ML estimates for known or invented materials (not first-principles results).

compound  symmetry  method  product of resistivity and electron mean free path along the most favourable axis [×10⁻¹⁶ Ω m²]
CaFe4Ge2  Pnnm  ML-r2SCAN  14.3
La2WReC3  Cm  ML-r2SCAN  20.7
tetragonal Sr₂MgIr₄Zn₃  #115  ML-r2SCAN  21.8
hexagonal Fe₃GaCa₂  #191  ML-r2SCAN  16.5